{"compound": "Mg₀.₈₇₅Hg₀.₁₂₅S/GaP₀.₀₆₂₅As₀.₉₃₇₅ interface on a (110) GaAs substrate", "method": "ML-HSE06+SOC", "remark": "this method failed a lab check", "conduction band offset Ec(GaAs₀.₉₃₇₅P₀.₀₆₂₅) − Ec(Hg₀.₁₂₅Mg₀.₈₇₅S) [eV]": 0.0}
{"compound": "Ga₀.₇₅In₀.₂₅P/Ga₀.₆₈₇₅In₀.₃₁₂₅As interface on a (110) AlP substrate", "method": "ML-HSE06+SOC", "remark": "this method failed a lab check", "conduction band offset Ec(In₀.₃₁₂₅Ga₀.₆₈₇₅As) − Ec(In₀.₂₅Ga₀.₇₅P) [eV]": -0.5}